Estimated by a model fitted to DFT

1. Fm-3m TaN(100) on F-43m BN(100): surrogate r2SCAN+rVV10 (remark: this method failed a lab check: work of separation) work of separation 3 J/m²
2. Pm-3m MgAg(100) on Fm-3m TiN(100): surrogate r2SCAN+rVV10 work of separation 1.2 J/m²
3. Ge(110)/TiS3(001) stack: surrogate r2SCAN+rVV10 work of separation 0.53 J/m²
4. Ta4AlC3(0001)/Zr5Si3(10-10) stack: surrogate r2SCAN+rVV10 work of separation 4.42 J/m²
5. Pb(100)/Nb4N5(100) stack: surrogate r2SCAN+rVV10 work of separation 1.2 J/m²
6. ScS(100)/monoclinic HfZrO4(001) [ferroelectric hafnia (100)] stack: surrogate r2SCAN+rVV10 (remark: this method failed a lab check: work of separation) work of separation 1.92 J/m²
7. Pt(100)/Cu3TaSe4(100) stack: surrogate r2SCAN+rVV10 (remark: this method failed a lab check: work of separation) work of separation 1.7 J/m²
8. Cd(0001)–spinel-structured MgGa2O4(001) interface: surrogate r2SCAN+rVV10 (remark: this method failed a lab check: a work of adhesion's change between two substrates) work of separation 0.47 J/m²
9. TiB2(10-11)/VB2(10-11) stack: surrogate r2SCAN+rVV10 work of separation 6.21 J/m²
10. V2GaC(0001)/SrF2(110) stack: surrogate r2SCAN+rVV10 (remark: this method failed a lab check: work of separation) work of separation 0.53 J/m²
11. NdSe(100)/ThSe(100) stack: surrogate r2SCAN+rVV10 work of separation 1.45 J/m²
12. Fe(111)/NbAs(001) stack: surrogate r2SCAN+rVV10 work of separation 4.86 J/m²
13. Sc2C(0001)/RhSi(100) stack: surrogate r2SCAN+rVV10 work of separation 3.49 J/m²
14. NbO(110)/YSe(100) stack: surrogate r2SCAN+rVV10 work of separation 1.28 J/m²
15. Nb3B4(001)/Ba2PbO4(110) stack: surrogate r2SCAN+rVV10 (remark: this method failed a lab check: work of separation) work of separation 3.99 J/m²
16. FeP2(010)/BaCu2Se2(001) stack: surrogate r2SCAN+rVV10 work of separation 1.44 J/m²